# Predictions of a model fitted to DFT for known or invented materials

* largely disordered Os3Hf electrode on a-HfO2: ML-r²SCAN (remark: a learned potential made the glass) unrelaxed work of separation 3.7 J m⁻²
* crystalline Hf3TaC4 electrode on a-HfO2, interfacial oxygen 7 nm⁻²: ML-r²SCAN (remark: a learned potential made the glass) unrelaxed work of separation 2.7 J m⁻²
* crystalline MoCaN2 electrode on a-HfO2, interfacial oxygen 4.5 nm⁻²: ML-r²SCAN (remark: a learned potential made the glass) unrelaxed work of separation 3.9 J m⁻²
* Os3Ru electrode on a-ZrO2, interfacial oxygen 7 nm⁻²: ML-r²SCAN (remark: a learned potential made the glass) unrelaxed work of separation 2.0 J m⁻²
* Mo3Sc electrode on a-ZrO2: ML-r²SCAN (remark: a learned potential made the glass) unrelaxed work of separation 3.9 J m⁻²
* crystalline Ta3HfN4 electrode on a-ZrO2: ML-r²SCAN (remark: a learned potential made the glass) unrelaxed work of separation 1.2 J m⁻²
* crystalline TaTc electrode on a-ZrO2: ML-r²SCAN (remark: a learned potential made the glass) unrelaxed work of separation 3.3 J m⁻²
* AlIn electrode on a-ZrO2, interfacial oxygen 4.5 nm⁻²: ML-r²SCAN (remark: a learned potential made the glass) unrelaxed work of separation 3.2 J m⁻²
* largely disordered ReTi electrode on a-HfO2: ML-r²SCAN (remark: a learned potential made the glass) unrelaxed work of separation 4.1 J m⁻²
* AuTc electrode on a-HfO2: ML-r²SCAN (remark: a learned potential made the glass) unrelaxed work of separation 0.8 J m⁻²
* Ni3Ru on amorphous HfSiO4 with 2 O/nm² between them: ML-r²SCAN (remark: a learned potential made the glass) unrelaxed work of separation 1.3 J m⁻²
* Y3Au on amorphous HfSiO4: ML-r²SCAN (remark: a learned potential made the glass) unrelaxed work of separation 3.0 J m⁻²